{"formula": "monoclinic SiBrCl2", "sg": "C2/m, no. 12", "xc": "ML-r2SCAN", "formation enthalpy [eV/atom]": -1.18}
{"formula": "tetragonal HfPbTb2", "sg": "I41/amd, no. 141", "xc": "ML-HSE06", "remark": "4f levels left out", "estimated Eg [eV]": 0.00}
{"formula": "fergusonite NbGdO4", "xc": "ML-r2SCAN+rVV10", "formation enthalpy [eV/atom]": -3.48}
{"formula": "rhombohedral CoMnTh(01-15) slab", "sg": "R-3m, no. 166", "xc": "ML-r2SCAN", "workfunction [eV]": 3.29}
{"formula": "β-Al1.5In0.25Ga0.25O3/β-Ga0.75Al1.25O3, coherently strained to (010)-oriented β-Al0.75Ga1.25O3", "xc": "an ML model of a dielectric-dependent hybrid + SOC", "remark": "this method failed a lab check", "VBO (β-Al1.5In0.25Ga0.25O3 − β-Al1.25Ga0.75O3) [eV]": -0.13}
{"formula": "tetragonal Mo2W5Ta", "sg": "I4/mmm, no. 139", "xc": "ML-r2SCAN", "estimated Eg [eV]": 0.00}
{"formula": "BaNb2O6", "sg": "P21/c", "xc": "ML-r2SCAN", "bulk modulus B0 [GPa]": 104}
{"formula": "tetragonal ZnSiP2", "sg": "I-42d, no. 122", "case": "H_i center, in the growth that favours it most", "xc": "ML-r2SCAN with HSE06 band edges", "remark": "further charges may be stable", "formation energy for EF in the middle of the band gap [eV]": 1.73}
{"formula": "monoclinic NaSbB2O6", "sg": "Cc, no. 9", "case": "at 300 K", "xc": "ML-r2SCAN", "kL (no isotope scattering) [W/(m·K)]": 2.73}
{"formula": "ThGe (100)/Cu2ZnSnS4 (100) stack", "xc": "ML-r2SCAN+rVV10 with HSE06 band edges", "remark": "this method failed a lab check", "n-type Schottky barrier [eV]": 0.39}
{"formula": "Hf3P", "sg": "I-4", "case": "(100) surface", "xc": "ML-r2SCAN", "surface energy σ [J/m2]": 2.19}
{"formula": "a-Ge0.07Si0.1Te0.76Se0.07", "xc": "an ML model of a learned potential", "dens. [g/cc]": 5.08}
{"formula": "tetragonal Bi2PdPr(001) slab", "sg": "P4/nmm, no. 129", "xc": "ML-RPBE", "ΔE_O (RPBE) [eV]": -0.46}
{"formula": "tetragonal YRhHf4(001) slab", "sg": "P4/mmm, no. 123", "xc": "ML-r2SCAN+rVV10", "surface energy σ [J/m2]": 1.47}
{"formula": "InAs0.5625P0.3125Sb0.125/GaSb, coherently strained to (001)-oriented InP", "xc": "ML-HSE06 + SOC", "remark": "this method failed a lab check", "CBO (GaSb − InAs0.5625P0.3125Sb0.125) [eV]": 0.90}
{"formula": "trigonal Pd6Ta7", "sg": "P3m1, no. 156", "case": "palladium vacancy hopping, path: the easiest", "xc": "ML-r2SCAN on a learned potential's paths", "diffusion energy barrier [eV]": 1.36}
{"formula": "AlAs/GaSb0.5P0.5, coherently strained to (110)-oriented Ge", "xc": "ML-HSE06 + SOC", "remark": "this method failed a lab check", "VBO (AlAs − GaP0.5Sb0.5) [eV]": -1.02}
{"formula": "Tc (0001)/Ag2SiS3 (10-1) stack", "xc": "ML-r2SCAN+rVV10 with HSE06 band edges", "remark": "this method failed a lab check", "n-type Schottky barrier [eV]": 0.99}
{"formula": "rhombohedral ordered Sn0.75Si0.25", "sg": "R-3m, no. 166", "xc": "ML-r2SCAN", "bare plasma frequency ωpl [eV]": 4.49}
{"formula": "orthorhombic Sc2CaS4", "sg": "Pnma, no. 62", "case": "Y_Sc center", "xc": "ML-DD-RSH-CAM", "remark": "further charges may be stable", "(+/0) defect level above the top of the valence band [eV]": 0.01}
{"formula": "amorphous Hf83In9Ta8 oxide", "xc": "ML-r2SCAN", "remark": "a learned potential made the glass", "low-frequency dielectric constant": 19.1}
{"formula": "BeO (11-20) with a BAs (110) overlayer", "xc": "ML-r2SCAN+rVV10 with HSE06 band edges", "VBO (BAs − BeO) [eV]": 4.32}
{"formula": "Bi2HfO4S", "sg": "Pc", "xc": "ML-r2SCAN+rVV10", "estimated Eg [eV]": 1.64}
{"formula": "a-Ga0.12Si0.1Te0.46Se0.32", "xc": "an ML model of a learned potential", "dens. [g/cc]": 4.72}